Machine-learning estimates, not calculations

ML-r²SCAN+rVV10 predicts that Ho2O2Se(01-11) grown on LaGaO3(100) has a work of separation of 1.2 J/m².
ML-r²SCAN+rVV10 gives Pm-3n W(110) on P63/mmc Re(0001) a work of separation of 5.5 J/m².
ML-r²SCAN+rVV10 gives Fe(110) on top of BaO(110) (remark: this method failed a lab check: a work of adhesion's change between two substrates) a work of separation of 1.3 J/m².
ML-r²SCAN+rVV10 gives I-42m V3S(110) on P42/mnm IrO2(110) a work of separation of 4.1 J/m².
ML-r²SCAN+rVV10 predicts that HfO2(010) (Pbca) grown on SiSe2(110) has a work of separation of 0.5 J/m².
ML-r²SCAN+rVV10 gives WS2(0001) grown on SnSe(100) (Pnma) a work of separation of 0.4 J/m².
ML-r²SCAN+rVV10 predicts that Pm-3m SrMg(111) on P4/mmm Sr2Nb5O9(001) has a work of separation of 1.7 J/m².
ML-r²SCAN+rVV10 gives Hf2S(0001) grown on K2PdCl6(111) (remark: this method failed a lab check: work of separation) a work of separation of 3.3 J/m².
ML-r²SCAN+rVV10 gives TaB2(10-11) grown on VH2(111) a work of separation of 2.6 J/m².
ML-r²SCAN+rVV10 predicts that Cmcm MgTi2O5(001) on I4/mmm Li2CN2(101) has a work of separation of 1.4 J/m².
ML-r²SCAN+rVV10 predicts that LaRh(010) grown on NdMg2(100) has a work of separation of 1.5 J/m².
ML-r²SCAN+rVV10 gives La2BiO2(103) grown on FePt(001) a work of separation of 2.1 J/m².
ML-r²SCAN+rVV10 predicts that Nb(110) on top of MgB-terminated MgB2(10−14) (remark: this method has passed no lab check, and failed one on pairs that react) has a work of separation of 3.2 J/m².
ML-r²SCAN+rVV10 predicts that Na2PtO2(010) grown on NaF(100) has a work of separation of 0.8 J/m².
ML-r²SCAN+rVV10 predicts that ThTe(110) grown on Co2AlSi2(01-11) has a work of separation of 2.5 J/m².
ML-r²SCAN+rVV10 gives I4/mmm ZrH2(101) on P63/mmc Ti(0001) a work of separation of 3.3 J/m².